ML estimates for materials that may not exist (not simulated directly).

## amorphous SiO2/HfO2 with an oxide layer of 50% Be and 50% V
ML-r²SCAN results
remark: a learned potential made the glass; this method failed a lab check; the HfO2 is largely crystalline
threshold shift: -0.007 V

## Ti2GeO6 in P-31m
ML-HSE06 with spin-orbit coupling where it matters, over all directions results
mean electron mass: 0.81 electron masses

## ordered ThIn0.5Ga0.5 in P-6m2
ML-r²SCAN results
shear modulus: 33.5 GPa

## 1L WSSe (S side down) supported on Zn(10-10)
ML-r2SCAN+rVV10 with HSE06 band edges results
remark: this method failed a lab check
electron barrier: 0.50 eV

## 1L MoSe2 supported on HfSiS
ML-r2SCAN+rVV10 with HSE06 band edges results
remark: this method failed a lab check
electron barrier: 0.98 eV

## Sr2SiO4 in Cmce, V_O migration, ion charge: -2, path: the easiest
ML-HSE06 on a learned potential's paths results
migration barrier: 0.57 eV

## AlCd2Pt5Si7 in R3m, neutral cadmium monovacancy, cadmium-rich environment
ML-r²SCAN results
defect formation energy: 0.99 eV

## NiFeMnTi3Sb3 in P1
ML-GGA-PBEsol results
resistivity at 300 K: 112 μΩ cm

## Al2O3 covered by Ru3Ta, interfacial oxygen 4.5 nm⁻²
ML-r²SCAN results
remark: a learned potential made the glass; this method failed a lab check
effective work function: 4.78 eV

## Sn3Zn2O8 in C2/m
ML-r²SCAN results
hole mass: 2.78 m_e

## YScO3(001)/CaSe(100) stack
ML-r2SCAN+rVV10 with HSE06 band edges results
valence offset (film less substrate): -1.58 eV

## Th2Se5 in Pbcn, Sb on Se's site, in the growth that favours it most
ML-r2SCAN with HSE06 band edges results
remark: further charges may be stable
formation energy with Fermi level in mid gap: 1.71 eV

## C16H18NO3P in P-1, hydrogen monovacancy, under the most favorable growth conditions for the defect
ML-r2SCAN with HSE06 band edges results
remark: further charges may be stable
formation energy with Fermi level in mid gap: 1.78 eV

## CoAl on amorphous HfSiO4
ML-r²SCAN results
remark: a learned potential made the glass; this method failed a lab check
effective work function: 4.10 eV

## Sb in R-3m, dilute solid solution of manganese
ML-r2SCAN+rVV10 results
heat of solution from its element: 0.63 eV

## La4Cu6MgS10 in P-1, (010) surface, from the bulk band edges
ML-HSE results
ionization potential: 5.38 eV